These calculated values have been blurred a little, so none is exact.

Question: For orthorhombic barium zinc oxysulfide (010) with a tetragonal iridium oxide (110) overlayer (remark: this method failed a lab check: work of separation), what is the work of separation in approximate r2SCAN+rVV10? Answer: 1.9 J/m².
Checked the approximate r2SCAN+rVV10 work of separation for Ta-terminated tantalum nitride (0001) (ε-TaN type) covered by nickel(001) and got about 5.61 J/m².
Approximate r2SCAN+rVV10 work of separation for N-terminated δ-MoN-structured molybdenum mononitride (11−20) covered by ruthenium aluminide (110) (remark: this method failed its lab check): about 2.82 J/m².
For the work of separation of hexagonal CoSn(10-10) with an orthorhombic V3B4(112) overlayer, approximate r2SCAN+rVV10 yields 3.12 J/m².
Within approximate r2SCAN+rVV10, the work of separation for VSi-terminated A15-structured trivanadium silicide (001) covered by lanthanum(111) comes to about 2.70 J/m².
In approximate r2SCAN+rVV10, the work of separation associated with Pm-3n Mo3Ge(110) on P3221 SiO2(01-11) (remark: this method failed a lab check: work of separation) is 3.13 J/m².
In the approximate r2SCAN+rVV10 description of F-43m ZnTe(110) on P4/nmm Ba2OTe(001), the work of separation is 0.32 J/m².
For the work of separation of tetragonal BaZrN2(001) with a cubic titanium carbide (100) overlayer (remark: this method failed a lab check: work of separation), approximate r2SCAN+rVV10 yields about 1.0 J/m².
Approximate r2SCAN+rVV10 work of separation for cubic scandium nitride (100) with a trigonal magnesium antimonide (0001) overlayer: 1.1 J/m².
